* PmHO in P4₂nm: ML-r²SCAN directionally averaged lattice thermal conductivity κl at 300 K for a monoisotopic composition (Peierls–Boltzmann equation, r2SCAN) 17.1 W/mK
* Cr in Im-3m, dilute Ta solute: ML-r²SCAN E_sol relative to the pure solute element 0.64 eV
* lead(111) in contact with M′-fergusonite-type yttrium tantalate (010): ML-r²SCAN+rVV10 with HSE06 band edges n-type Schottky barrier 1.04 eV
* Mn8Al3Fe6Ge3 in P-1: ML-r²SCAN bulk modulus B 107 GPa
* amorphous AlSiZnOx (Al:Si:Zn = 47:37:16): ML-r²SCAN+rVV10 (remark: a learned potential made the glass) modulus of elasticity 99 GPa
* V₂Cs₃Br₆Cl₃ (112) surface in I4̄, from the bulk band edges: ML-r²SCAN+U+rVV10 ionisation energy 6.18 eV
* RuY₂Si (100) surface in P2₁/m: ML-r²SCAN+rVV10 surface energy γ 1.15 J/m2
* Sr₄TeO₇ in P6₃mc: ML-HSEsol E_f -2.46 eV atom⁻¹
* La₂SiTe (001) surface in I4₁/amd: ML-r²SCAN+rVV10 surface energy γ 0.68 J/m2
* Sn₉Ag₁₀Al₆K₅ (011) surface in P1: ML-r²SCAN vacuum work function 3.51 eV
* scandium trialuminide (111) in contact with cuprite-type cuprous oxide (111): ML-r²SCAN+rVV10 with HSE06 band edges n-type Schottky barrier 0.80 eV
* Mo₈InAl₇Zr₁₆ in C2/m: ML-r²SCAN elastic shear modulus 52 GPa
* ScAgBaSe₃ in P2₁/m, K substituting for Ba: ML-HSE06 (remark: further charges may be stable) trap level Et − Ev (1-/0) 0.04 eV
* AlGaCa in P6₃mc: ML-r²SCAN ρ(300 K) 27.0 uOhm cm
* amorphous Ta-Si-Y-O-N (cation ratio Ta:Si:Y = 40:35:25, N/(N+O) = 0.36): ML-r²SCAN (remark: a learned potential made the glass) estimated Eg (with band tails) 2.76 eV
* PdCu₃ on an InGaP₂(001) substrate: ML-r²SCAN with HSE06 band edges (remark: this method failed a lab check) n-type Schottky barrier 0.88 eV